Machine-learning estimates, not calculations

According to ML-HSE06, interstitial Be next to interstitial vanadium (V, which isn't a vacancy) in diamond cubic Si (space group Fd-3m) has an E_bind (positive if bound) for Be_i⁺ + vanadium_i⁺ → (Be_i–vanadium_i)²⁺ of 0.76 eV.